Surrogate-model predictions

alpha-Al2O3 [R-3c], one Cu atom in an interstitial position and the Al_i defect on neighbouring sites by ML-HSE06 -> equilibrium binding energy at mid-gap -0.69 eV
diamond, vacancy-assisted O on C sites (with V_C) carrying total charge +2 by surrogate r2SCAN -> long-range migration barrier 6.75 eV
4H-SiC, complex of B in place of one Si atom and a F_i interstitial by ML-HSE06 (remark: shallow levels aren't counted) -> transition level above valence band (0/-2) 2.16 eV
wurtzite GaN, complex of substitutional F on the N sublattice and a Sn atom occupying a Ga site by ML-estimated HSE06 -> binding energy associated with F_N(+2) + Sn_Ga(+1) → F_N–Sn_Ga(+3) -1.38 eV
silicon, silver in place of one silicon atom next to a Na_i interstitial by estimated HSE06 (remark: shallow levels aren't counted) -> depth of the -1/-2 level below the CBM 0 eV
α-quartz SiO2, complex of a single K atom replacing Si and one F atom in an interstitial position at nearest-neighbour separation by ML-HSE06 -> binding energy (positive if they attract) (K_Si(-3) + F_i(-1) → K_Si–F_i(-4)) -0.84 eV
hexagonal La2O3 [P-3m1], In substituting for La and an interstitial Li atom side by side by ML-estimated HSE06 -> binding energy (positive if they attract) (between neutral defects) 0.66 eV
zinc-blende GaAs, complex of substitutional S on the As site and B on the Ga sublattice at nearest-neighbour separation by ML-estimated HSE06 -> fixed-charge binding energy (q = +1) -0.27 eV
monoclinic HfO2, Nb at a site normally held by Hf next to a single Te atom replacing O by ML-estimated HSE06 (remark: shallow levels aren't counted) -> transition level above valence band (0/-1) 4.29 eV
HfZrO4 [Pc], 1NN complex of substitutional B on the Hf site with the K interstitial, an ordered alloy by ML-predicted HSE06 -> neutral binding energy 5.52 eV
rutile TiO2, complex of interstitial copper and an extra, interstitial hydrogen atom by ML-predicted HSE06 -> binding energy (positive if they attract) (Cu_i(+2) + H_i(+1) → Cu_i–H_i(+3)) 0.04 eV
wurtzite AlN, Fe in place of one Al atom next to Li on the Al site by estimated HSE06 -> binding energy of the -3 complex -1.01 eV